Properties predicted by machine learning for materials that may not exist

[ML-r2SCAN+rVV10 with HSE06 band edges] Nb3Pt(100) [Pm-3n]/ScTaO4(11-1) [P2/c] interface (remark: this method failed a lab check): electron Schottky barrier = 1.27 eV
[ML-r2SCAN+rVV10 with HSE06 band edges] YSi2(10-11) [P6/mmm]/Te2O5(001) [P2_1] interface (remark: this method failed a lab check): electron Schottky barrier = 0.53 eV